Machine-learning estimates, not calculations

HfZrO4 [Pc], nearest-neighbor pair of an extra, interstitial Be atom and Sc in place of one Zr atom, an ordered alloy | surrogate HSE06 | energy gain upon Sc_Zr(-1) + Be_i(+2) → Sc_Zr–Be_i(+1): 0.69 eV
Si [Fd-3m], Cl migration by the interstitial mechanism, diamond-cubic, charge -1 | ML-predicted r2SCAN | energy barrier for diffusion (excluding formation): 1.13 eV
diamond-cubic Ge [Fd-3m], substitutional Be on the Ge sublattice next to a Cr interstitial | ML-predicted HSE06 (remark: shallow levels aren't counted) | ε(0/-1) − E_V: 0.67 eV
m-ZrO2, Mg substituting for Zr paired with Be at a site normally held by Zr at nearest-neighbour distance | ML-HSE06 | pair binding energy for a Fermi level at the conduction band's bottom: -0.42 eV